Crystal  Space group  System  Method  Result
cobalt chromium boride Co3Cr20B6  Fm-3m, cubic  -  ML-r2SCAN meta-GGA  modulus of the electron spin polarization P(EF) 2.8 %
Ca3Y2TiO8  P21  -  ML-r2SCAN meta-GGA  estimated volume deformation potential of the minimum direct band gap -1.25 eV
Ba4OCl6  P63mc, hexagonal  -  ML-r2SCAN+rVV10 and r2SCAN  maximum effective transverse piezoelectric stress constant of a clamped thin film 0.246 C/m2
scandium gallium sulfide Sc4GaS3  I4/mmm, tetragonal  -  ML-r2SCAN meta-GGA  solar-weighted absorptance of an optically thick sample 52.8 %
barium calcium selenide BaCa4Se5  C2/m, monoclinic  -  ML-HSE06 hybrid DFT  normal-incidence reflectivity from ε∞ 0.143
Ni10V3SeS10O3  R3m, rhombohedral  -  ML-r2SCAN meta-GGA  transverse acoustic velocity 2.62 km s⁻¹
LaRhAu2 intermetallic  C2/c, monoclinic  -  ML-r2SCAN meta-GGA  luminous transmittance of a 10 nm thick film 24.2 %
Sr2GeO3F2  P4/nmm, tetragonal  300 K  ML-r2SCAN meta-GGA  median lifetime of heat-carrying phonons 3.62 ps
copper strontium oxide CuSr4O5  C2/m, monoclinic  -  ML-r2SCAN+U  elastic modulus 133 GPa
Sn6Mg4PoO18  P63mc, hexagonal  -  ML-r2SCAN+U  estimated direct band gap 2.65 eV
Zn8Te7Se  F-43m, cubic  -  ML-r2SCAN+rVV10 and r2SCAN  frequency of the strongest IR mode 180 cm-1
cesium yttrium hydride CsYH4  R-3m, rhombohedral  -  ML-r2SCAN meta-GGA  magnetization M 0.000 Bohr magnetons per atom
Ru2ZrAl intermetallic  P4/mmm, tetragonal  -  ML-r2SCAN meta-GGA  optical reflectivity R at 633 nm 42.8 %
GaCdSbSe  R3m, rhombohedral  -  ML-r2SCAN+SOC  hole-band spin splitting 0.00 meV
NaVIO6  P312  -  ML-r2SCAN meta-GGA  maximum effective transverse piezoelectric stress constant of a clamped thin film 0.275 C/m2
SnLuAu2 intermetallic  Pm, monoclinic  -  ML-r2SCAN meta-GGA  specific isochoric heat capacity cv at T = 298 K 0.144 J/(g K)